# Predictions of a model fitted to DFT for known or invented materials (not calculations)

Ni4Cu2Al intermetallic (P2_1/m, monoclinic) | ML-r²SCAN | single-crystal elastic constant C44: 88.9 GPa
strontium lanthanum silver germanide (SrLaAgGe) (F-43m, cubic) | ML-r²SCAN | cohesive energy (E_coh): 3.66 eV per atom
Sc3Cu2Ag11Se3F20 (P-3m1, trigonal), calculated at 300 K | ML-r²SCAN | median mean free path (MFP) of heat-conducting phonons: 4.2 nm
SrSbAs (Cmm2, orthorhombic) | ML-r2SCAN+rVV10 | estimated band gap with SOC: 0.01 eV
magnesium indium copper fluoride (Mg7In6Cu2F36) (R3, rhombohedral) | ML-r²SCAN | phonon band center: 289 cm^-1
magnesium titanium oxide (MgTi3O6) (Cmmm, orthorhombic) | ML-r²SCAN | lateral contraction ratio ν: 0.305
BaAg8Cd3Mg12Ga8S32 (P1, triclinic) | ML-r2SCANh | volume: 22.6 Å3/atom
Mg2ZnBi6O12 (Fd-3m), interstitial H, in the growth that favours it most | ML-r2SCAN with HSE06 band edges (remark: further charges may be stable) | energy of formation for net charge 0 with the electron chemical potential at the VBM: 1.43 eV
indium vanadium oxide (In2VO5) (Pna2_1, orthorhombic) | ML-r2SCAN+U | single-crystal elastic constant C66: 78.5 GPa
calcium hafnium manganese oxide (CaHf2MnO6) (R3, rhombohedral) | ML-r2SCAN+U | vibrational free energy at 1000 K: -236 meV per atom
manganese silicide (Mn6Si5) (C2/c, monoclinic) | ML-r²SCAN | vibrational free energy at 1000 K: -271 meV per atom
Sb3HCl14 (P4/n, tetragonal) | ML-r2SCAN+rVV10 | estimated lowest direct bandgap: 2.47 eV
W3Ni2Si2 (Cmmm) | ML-r²SCAN | B/G ratio: 1.94
gold zinc germanide (Au6ZnGe2) (C2/m, monoclinic) | ML-r²SCAN | lowest plasmon energy: 11.1 eV
lanthanum zirconium silicide (LaZrSi2) (Amm2, orthorhombic) | ML-r²SCAN | absorptance averaged over the solar spectrum in the opaque limit: 50.1 %
AgIr2Ga4 intermetallic (P2_1/c, monoclinic) | ML-r²SCAN | single-crystal elastic constant C33: 227 GPa